Surrogate-model predictions

Task: estimate the estimated r2SCAN+rVV10 result for Fd-3m ZrW2(110) on F-43m GaP(100) (remark: this method failed a lab check: work of separation).
Answer: work of interfacial separation 4.49 J/m2

Task: estimate the estimated r2SCAN+rVV10 result for cubic HfN (100) covered by orthorhombic BaPd (111).
Answer: work of interfacial separation 1.34 J/m2

Task: estimate the estimated r2SCAN+rVV10 result for cubic LaZn (100) covered by cubic PdCu3 (110).
Answer: work of interfacial separation 3.44 J/m2

Task: estimate the estimated r2SCAN+rVV10 result for monoclinic TaON (100) covered by orthorhombic Ru2Si (010) (remark: this method failed a lab check: work of separation).
Answer: work of interfacial separation 1.52 J/m2

Q: What does estimated r2SCAN+rVV10 give for P63/mmc Tl(10-10) on P4/mbm YB4(001)?
A: The work of interfacial separation is 1.5 J/m2.

Task: estimate the estimated r2SCAN+rVV10 result for cubic GaSb (100) covered by trigonal Ag2F (01-11) (remark: this method failed a lab check: work of separation).
Answer: work of interfacial separation 1.19 J/m2

Q: What does estimated r2SCAN+rVV10 give for Zr-terminated SrZrO3 (101) covered by Al (001) (remark: this method failed a lab check: a work of adhesion's change between two substrates)?
A: The work of separation (WoS) is 1.43 J/m2.

Q: What does estimated r2SCAN+rVV10 give for orthorhombic BaAg2 (011) covered by cubic TiW (110) [bcc (110)]?
A: The work of interfacial separation is 1.93 J/m2.

Q: What does estimated r2SCAN+rVV10 give for Pm-3m NbIr3(100) on Fm-3m TiN(100)?
A: The work of interfacial separation is 2.93 J/m2.

Task: estimate the estimated r2SCAN+rVV10 result for cubic SrPd2 (111) covered by MAX-phase Zr2InN (0001).
Answer: work of interfacial separation 2.43 J/m2

Q: What does estimated r2SCAN+rVV10 give for P63/mmc La(0001) on Fm-3m SrCl2(111) (remark: this method failed a lab check: work of separation)?
A: The work of interfacial separation is 0.39 J/m2.

Task: estimate the estimated r2SCAN+rVV10 result for AlB2-type YbSi2 (11-21) covered by hexagonal MoN (10-10).
Answer: work of interfacial separation 2.63 J/m2